These calculated values have been blurred a little, so none is exact.

For a system consisting of Sn on Si's site next to interstitial Ni in diamond cubic Si (Fd-3m) (remark: Sn_Si–Ni_i(0) is lower with its parts further apart), the approximate HSE06 complex binding energy (positive if bound) for neutral defects is about -0.30 eV.
With approximate HSE06, the complex binding energy (positive if bound) for neutral defects for Si_C-As_C in C (Fd-3m) is about -1.92 eV.
Modelling MgAl2Se4 on HgI2 (remark: this method failed a lab check: barrier for holes) with approximate r²SCAN+rVV10 with HSE06 band edges, one finds that the E_v(HgI2) - E_v(MgAl2Se4) is about -0.5 eV.
The approximate r²SCAN+rVV10 with HSE06 band edges number for the E_v(PtTe2) - E_v(ZrSe2) of the 2D heterostructure ZrSe2/PtTe2 (remark: unreliable, as it has next to no gap; this method failed a lab check: barrier for holes) is about 1.05 eV.
Within approximate r²SCAN with HSE06 band edges, the electron Schottky barrier for a Sc/In2AsP(001) stack (remark: this method failed a lab check: a barrier's change between two contacts on one III–V crystal; this method failed a lab check: a barrier's change between two nitrides or other such compounds on Si or Ge) comes to about 0.3 eV.
Within approximate HSE06, the (5+/3+) CTL below the CBM for Li_i-S_O in monoclinic HfO2 (remark: S_O–Li_i(+5) may not be converged; a level of S_O–Li_i may be missing) comes to 4.52 eV.
According to approximate r²SCAN (VASP, relaxed, k points: 4), the E_seg (bulk → site) for the B impurity occupying Ge site 5 in the amorphous Ti0.50Ge0.50 contact film on Ge (sample 3, neighbouring atoms: 5 Ti and 3 Ge) equals about 0.32 eV.
Approximate r2SCAN puts the metastable (0/1-) CTL above the VBM for Al on Zr's site next to C on O's site in HfZrO4 (Pc, an ordered alloy) at about 3.0 eV.
[approximate r2SCAN] The minimum segregation energy for Mo alloyed with Al (T = 650 K) is about -0.37 eV.
Approximate HSE06 complex binding energy (positive if bound) for neutral defects for V_O-Mg_Ti in antiferrodistortive SrTiO3 (remark: sensitive to the host's soft mode; the perfect host can distort, which the reference lacks; the host may rearrange around Mg_Ti(0)): 5.6 eV.
In this work, the migration barrier height along [0 1 0] for Si_i diffusion in θ-Al2O3 (q = 0) at the approximate HSE06 level is about 0.1 eV.
System: Ge on C's site next to interstitial C in C (Fd-3m); functional: approximate HSE06; complex binding energy (positive if bound) for (Ge_C–C_i)[0] formed from Ge_C[0] + C_i[0]: about 1.64 eV.
The entry for B_Al, B_Ga or B_In at the In0.5Al0.5As/In0.5Ga0.5As(001) interface (1.44 × 10¹⁴ atoms per square centimeter) records the approximate r2SCAN ΔE vs. main interface site (Ga site, In0.5Ga0.5As atomic layer 8) as 0.0 eV.
Note that the approximate r²SCAN+rVV10 with HSE06 band edges E_c(Na2PtO2) - E_c(PbTe) for Na2PtO2(001) [Immm]/PbTe(100) [Fm-3m] is 2.07 eV.
What does approximate HSE06 give for the (1-/3-) CTL above the VBM of La_Zr-Ge_Zr in baddeleyite (ZrO2)? 4.1 eV.
Property: complex binding energy (positive if bound) for neutral defects; system: Li_i-Sn_Si in alpha-quartz SiO2 (P3_221); approximate HSE06 value: 2.70 eV.
Entry for V_Ge-mediated La_Ge diffusion in rutile GeO2 (q = -5): approximate HSE06 energy of the highest-lying transition state in which the impurity atom moves = about 0.79 eV.
The approximate HSE06 value of the energy of the highest-lying transition state in which the impurity atom moves for V_Y-mediated Ge_Y diffusion in bixbyite Y2O3 (q = -2) is about 2.3 eV.
